Neural-network predictions for known or invented materials

[ML-r²SCAN] Sc5Tl2Te2 (R-3m), Tl–Te exchange defect, charge: 0: energy cost of swapping two nearby atoms = 0.56 eV
[ML-r²SCAN] CaAl2O4 (Fd-3m), Al–Ca exchange defect, charge: 0: energy cost of swapping two nearby atoms = 0.77 eV
[ML-r2SCAN+rVV10] Ba3Ge2Si2Te (Cm), Ba–Si exchange defect, charge: 0: energy cost of swapping two nearby atoms = 3.23 eV
[ML-r2SCAN+rVV10] Sr3Sn5S12 (Ia-3d), Sn–Sr exchange defect, charge: 0: energy cost of swapping two nearby atoms = 0.63 eV
[ML-r2SCAN+rVV10] In7AlAs8 (F-43m), Al–In exchange defect, charge: 0: energy cost of swapping two nearby atoms = -0.15 eV
[ML-r2SCAN+rVV10] CdBeTe2 (I-42d), Be–Cd exchange defect, charge: 0: energy cost of swapping two nearby atoms = 0.47 eV
[ML-r²SCAN] ZrCu4Al8 (I4/mmm), Cu–Zr exchange defect, charge: 0: energy cost of swapping two nearby atoms = 2.01 eV
[ML-r2SCAN+rVV10] TlLuS2 (R-3m), Lu–Tl exchange defect, charge: 0: energy cost of swapping two nearby atoms = 2.83 eV
[ML-r²SCAN] Mg2RhPd (Fm-3m), Pd and Rh on each other's sites, charge: 0: energy cost of swapping two nearby atoms = 0.02 eV
[ML-r²SCAN] LaMg2Ag (Cmcm), Mg and La on each other's sites, charge: 0: energy cost of swapping two nearby atoms = 1.14 eV
[ML-r²SCAN] Be2FeO2N (Cmc21), Fe–Be exchange defect, charge: 0: energy cost of swapping two nearby atoms = 0.76 eV
[ML-r²SCAN] Zr6VRu5 (Immm), Ru and Zr on each other's sites, charge: 0: energy cost of swapping two nearby atoms = 2.68 eV
[ML-r²SCAN] Zr5Os4Au (P4/mmm), Au–Os exchange defect, charge: 0: energy cost of swapping two nearby atoms = 0.09 eV
[ML-r²SCAN] In5C3P (P63/mmc), C and P on each other's sites, charge: 0: energy cost of swapping two nearby atoms = 2.46 eV
[ML-r2SCAN+rVV10] Mg2ZrSn2Se8 (P212121), Zr–Mg exchange defect, charge: 0: energy cost of swapping two nearby atoms = 0.85 eV
[ML-r²SCAN] AcRhH6 (R-3m), H–Rh exchange defect, charge: 0: energy cost of swapping two nearby atoms = 3.60 eV
[ML-r²SCAN] Hf2(PbN2)N2 (P-3m1), Pb–N exchange defect, charge: 0: energy cost of swapping two nearby atoms = 6.33 eV
[ML-r²SCAN] Ru2HfSn (Fm-3m), Hf–Sn exchange defect, charge: 0: energy cost of swapping two nearby atoms = 1.50 eV
[ML-r²SCAN] Co3C (P-6m2), Co–C exchange defect, charge: 0: energy cost of swapping two nearby atoms = 1.77 eV
[ML-r2SCAN+rVV10] AlSe (P-6m2), Al–Se exchange defect, charge: 0: energy cost of swapping two nearby atoms = 5.06 eV
[ML-r²SCAN] C9H16N2O3 (P-1), N–C exchange defect, charge: 0: energy cost of swapping two nearby atoms = 0.31 eV
[ML-r²SCAN] SrCo5As3 (Cmcm), As–Co exchange defect, charge: 0: energy cost of swapping two nearby atoms = 2.82 eV
[ML-r²SCAN] Yb11Y5O24 (C2), Yb–Y exchange defect, charge: 0: energy cost of swapping two nearby atoms = 0.02 eV
[ML-r²SCAN] BaMg4GaHg2O4F9 (P1), Ba–Mg exchange defect, charge: 0: energy cost of swapping two nearby atoms = 2.87 eV
[ML-r²SCAN] Pa10Ga6C (P-31m), Ga–Pa exchange defect, charge: 0: energy cost of swapping two nearby atoms = 1.69 eV
[ML-r²SCAN] Fe2Ni2SnTePd (R-3m), Ni–Sn exchange defect, charge: 0: energy cost of swapping two nearby atoms = 1.59 eV
[ML-r²SCAN] BiGe7 (P-43m), Ge–Bi exchange defect, charge: 0: energy cost of swapping two nearby atoms = -0.18 eV
[ML-r²SCAN] Ti5MnCo9Cu (R3m), Cu and Ti on each other's sites, charge: 0: energy cost of swapping two nearby atoms = -0.13 eV
[ML-r²SCAN] Sr3U3TiO11 (P-1), U–Sr exchange defect, charge: 0: energy cost of swapping two nearby atoms = 1.30 eV
[ML-r²SCAN] CoBe2 (P4/mmm), Co–Be exchange defect, charge: 0: energy cost of swapping two nearby atoms = 0.81 eV
[ML-r²SCAN] WCrGe (Pnma), Cr–W exchange defect, charge: 0: energy cost of swapping two nearby atoms = 0.46 eV
[ML-r²SCAN] Pd5Ga3 (Pbam), Ga–Pd exchange defect, charge: 0: energy cost of swapping two nearby atoms = 1.24 eV